Surrogate-model predictions

Q: What does ML-predicted r2SCAN+rVV10 give for Pt₃Ge₂ (100) grown on GdNbO₄ (010) (remark: this method failed a lab check: work of separation)?
A: The work of separation (WoS) is 0.88 J m-2.

Task: estimate the ML-predicted r2SCAN+rVV10 result for P-6m2 WN(10-10) on R-3m NaInS2(10-11) (remark: this method failed a lab check: work of separation).
Answer: work of separation (WoS) 0.34 J m-2

Q: What does ML-predicted r2SCAN+rVV10 give for P6/mmm LaZn5(0001) on I4/mmm TiAl3(001)?
A: The work of separation (WoS) is 3.08 J m-2.

Task: estimate the ML-predicted r2SCAN+rVV10 result for LaRu₂ (110) grown on Pd₃B (001).
Answer: work of separation (WoS) 3.38 J m-2

Task: estimate the ML-predicted r2SCAN+rVV10 result for WN (101̄0) grown on Sb₂Se₃ (101) (remark: this method failed a lab check: work of separation).
Answer: work of separation (WoS) 0.41 J m-2

Task: estimate the ML-predicted r2SCAN+rVV10 result for B₁₃C₂ (011̄5) grown on cubic ZnS (110) (remark: this method failed a lab check: work of separation).
Answer: work of separation (WoS) 1.47 J m-2

Task: estimate the ML-predicted r2SCAN+rVV10 result for Cu (100) grown on YInO₃ (101̄0) (remark: this method failed a lab check: work of separation).
Answer: work of separation (WoS) 1.39 J m-2

Task: estimate the ML-predicted r2SCAN+rVV10 result for I4/mmm TiAl3(112) on P63/mmc Mg(0001).
Answer: work of separation (WoS) 1.81 J m-2